crystal, space group, system, functional, remark, result
Li2TeS2, "R3m, no. 160", -, ML-r2SCAN+rVV10 and r2SCAN, -, frequency of the most intense IR-active phonon 289 cm^-1
Na2HgO2 (001) (I4/mmm)/BiVO4 (010) (Pbcn), -, -, ML-r2SCAN+rVV10 with HSE06 band edges, -, band offset CBM(Na2HgO2) − CBM(BiVO4) 1.6 eV
MgP2O6, "C2/c, no. 15", "point defect F_O, in the growth regime where the defect forms most readily", ML-r2SCAN with HSE06 band edges, further charges may be stable, charge-state 0 formation energy (EF at the VB maximum) 2.4 eV
As2O5 (11-2) surface, "C2/m, no. 12", -, ML-r2SCAN, -, average surface stress (fxx + fyy)/2 (positive in tension) 0.7 N/m
ZnScInO4, Imma, "neutral Sc vacancy, Sc-rich", ML-r2SCAN, -, E_f (unrelaxed) 15 eV
SnTc2, "Fd-3m, no. 227", -, ML-r2SCAN, -, density of states at the Fermi energy 0.9 per eV per atom
CoGeO3, "Pbca, no. 61", -, ML-r2SCAN+U, -, valence-band separation Ev1 − Ev2 within the VBM spin channel 0.00 eV
Al4AgPd3Y2, "P-4m2, no. 115", -, ML-r2SCAN, -, cohesive energy 4.5 eV per atom
SbCaTe2Br, "Pnma, no. 62", -, ML-r2SCAN+rVV10 shifted to the HSE06 gap, -, direct absorption onset at α = 10 μm⁻¹ 2.0 eV
TaVSn4, I4/mcm, -, ML-r2SCAN, -, predicted band gap with SOC 0.0 eV
VAlO4, "P3121, no. 152", -, ML-HSE06, -, predicted minimum direct band gap with spin-orbit coupling 5.3 eV
Ag3TaSe3O, R3m, -, ML-r2SCAN+rVV10 and r2SCAN, -, magnitude of the hydrostatic piezoelectric strain constant 2.0 pC/N
ordered Ca2Fe2Si1.5Ge0.5N, "Amm2, no. 38", -, ML-r2SCAN, -, maximum atomic magnetic moment μ_max 2.5 Bohr magnetons
melt-quenched amorphous Hf0.87Nb0.05P0.08, -, -, ML-r2SCAN, a learned potential made the glass, ⟨CN⟩ 12
Ba2ZnH6P4O16, "P21/c, no. 14", -, ML-r2SCAN, -, lower limit of lattice thermal conductivity 1.1 W m⁻¹ K⁻¹
InCoAu4Te, "P4/mmm, no. 123", -, ML-r2SCAN, -, cohesive energy 3.3 eV per atom
Au4Ir3Cr4Ta12, "Cmc21, no. 36", -, ML-r2SCAN, -, ρ × λ (best axis) 18 ×10⁻¹⁶ Ω m²
Te3C2O, "C2/m, no. 12", -, ML-r2SCAN, -, elastic modulus 19 GPa
AlGa2Mg, "Pnma, no. 62", -, ML-r2SCAN, -, DOS at EF 0.29 per eV per atom
Nb8Cs7O24, "R3m, no. 160", neutral point defect V_O, ML-r2SCAN, -, change in net spin moment caused by a single vacancy -0.06 Bohr magnetons
Ca2HfO4, Pbam, V on Ca's site, ML-DD-RSH-CAM, further charges may be stable, (+/0) donor level below the conduction band 2.5 eV
Ba4NiSn12RuPt, P2/m, -, ML-r2SCAN, -, density 7.0 g/cm³
In3ZnMg4Ba2, "P-4m2, no. 115", -, ML-r2SCAN, -, predicted band gap with SOC 0.0 eV
Al4NiBa, "P-6m2, no. 187", -, ML-r2SCAN, -, saturation magnetization 0.03 T